These calculated values have been blurred a little, so none is exact

Task: estimate the approximate HSE06 result for lanthanum in place of one zirconium atom paired with a W_Hf substitution in Hf0.5Zr0.5O2 in hafnia's polar orthorhombic form, with Hf and Zr in alternate (001) planes (remark: some electrons of La_Zr–W_Hf(-4) may be the host's own).
Answer: thermodynamic charge transition level (-3/-4) from the valence band 5.56 eV

Q: What does approximate HSE06 give for the C_O-W_In complex in c-In2O3 (remark: a level of C_O–W_In may be missing)?
A: The transition level above valence band (+3/+1) is 2.23 eV.

Task: estimate the approximate HSE06 result for Ge in place of one La atom in hexagonal La2O3.
Answer: ε(+1/-1) − E_V 3.13 eV

Q: What does approximate HSE06 give for a nearest-neighbor pair of interstitial oxygen and hafnium in place of one indium atom in InGaZnO4 (P2/m) (an ordered alloy)?
A: The +1/-1 level relative to the VBM is 2.14 eV.

Q: What does approximate HSE06 give for Be on Ga's site next to Ga on As's site in zinc-blende GaAs (F-43m)?
A: The -1/-2 level, VBM-referenced is 1.64 eV.

Task: estimate the approximate HSE06 result for Al on Zr's site next to Al on Zr's site in monoclinic ZrO2.
Answer: ε(0/-2) − E_V 2.15 eV

Q: What does approximate HSE06 give for a carbon-on-silicon antisite paired with a vanadium dopant on a silicon site in 4H-silicon carbide (P63mc)?
A: The (0/-) CTL above the VBM is 1.94 eV.

Task: estimate the approximate HSE06 result for B on C's site next to a vacancy of C in cubic diamond (C).
Answer: (+1/0) level measured from the valence band maximum 0.13 eV